These calculated values have been blurred a little, so none is exact.

Within approximate HSE06, the metastable transition level ε(2+/+) measured down from the CBM for the (H_i + H_i) complex in tetragonal HfSiO4 (I41/amd, #141) comes to 1.00 eV.
If you need the metastable transition level ε(0/-) measured down from the CBM for Hf on Si's site next to P on Si's site in α-quartz SiO2 (P3221) (remark: Hf_Si–P_Si(-1) has rearranged away from the named sites; the host may rearrange around Hf_Si–P_Si(-1)), approximate HSE06 gives about 2.9 eV.
For the (V_Hf + W_Hf) complex in monoclinic HfO2 (remark: W_Hf–v_Hf can rearrange into a lower defect), the metastable transition level ε(-/2-) measured down from the CBM expected from approximate HSE06 is about 3.9 eV.
Method: approximate HSE06; property: metastable transition level ε(+/0) measured down from the CBM; structure: the (S_P + S_P) complex in zinc-blende GaP (remark: the host may rearrange around S_P–S_P(0)); value: about 1.20 eV.
In the approximate HSE06 description of the (V_La + Hf_Al) complex in rhombohedral LaAlO3 (remark: the host may rearrange around Hf_Al–v_La(0)), the metastable transition level ε(+/0) measured down from the CBM is 4.7 eV.
For reference, the approximate HSE06 metastable transition level ε(-/2-) measured down from the CBM for Y on Al's site next to interstitial N in wurtzite AlN (P63mc) is about 0.16 eV.
The metastable transition level ε(2+/+) measured down from the CBM for the (F_i + As_Si) complex in zinc-blende Si0.5Ge0.5 (chemically ordered alloy) (remark: As_Si–F_i(+2) can rearrange into a lower defect), according to approximate HSE06, is about 0.43 eV.
With the approximate HSE06 functional, the metastable transition level ε(2-/3-) measured down from the CBM for the (V_Ge + Hf_Ge) complex in α-quartz GeO2 (remark: Hf_Ge–v_Ge(-2) can rearrange into a lower defect) works out to about 0.65 eV.
As for the (S_O + Be_Ga) complex in beta-Ga2O3 (C2/m, #12), the metastable transition level ε(+/0) measured down from the CBM with approximate HSE06 comes out at about 1.62 eV.
In this work, the metastable transition level ε(6+/5+) measured down from the CBM for the (C_O + C_O) complex in monoclinic HfO2 (remark: C_O–C_O(+6) may not be converged; a level of C_O–C_O may be missing) at the approximate HSE06 level is 2.18 eV.
For the metastable transition level ε(2+/+) measured down from the CBM of the (N_O + La_Hf) complex in monoclinic ordered Hf0.5Zr0.5O2 (Pc, #7, chemically ordered alloy), approximate HSE06 yields about 3.57 eV.
When Ga on Zn's site next to a vacancy of In in InGaZnO4 (P2/m, an ordered alloy) (remark: Ga_Zn–v_In(0) can rearrange into a lower defect; Ga_Zn–v_In can rearrange into a lower defect) is treated with approximate HSE06, the metastable transition level ε(0/-) measured down from the CBM is about 2.4 eV.
The table lists the approximate HSE06 metastable transition level ε(0/-) measured down from the CBM for the (V_Sr + Nb_Ti) complex in antiferrodistortive SrTiO3 (remark: sensitive to the host's soft mode; the perfect host can distort, which the reference lacks) as 3.05 eV.
In approximate HSE06, the metastable transition level ε(2+/+) measured down from the CBM associated with P on Si's site next to a vacancy of O in ZrSiO4 (I41/amd) is about 4.54 eV.
